Surrogate-model predictions

PtCoO2(0001) (R-3m)/silver cobalt oxide (0001) (P63/mmc) by ML-predicted r2SCAN+rVV10 (remark: this method failed a lab check: work of separation) => work of separation 3.11 J/m^2
Pm-3m YAg(110) on I41/amd CaCrO4(110) by ML-predicted r2SCAN+rVV10 (remark: this method failed a lab check: work of separation) => work of separation 2.16 J/m^2
iron(II,III) oxide (100) (Fd-3m)/LaCuO2(01-12) (R-3m) by ML-predicted r2SCAN+rVV10 (remark: this method failed a lab check: work of separation) => work of separation 1.44 J/m^2
HoRh(100) (Pm-3m)/magnesium germanium phosphide (110) (I-42d) by ML-predicted r2SCAN+rVV10 (remark: this method failed a lab check: work of separation) => work of separation 3.23 J/m^2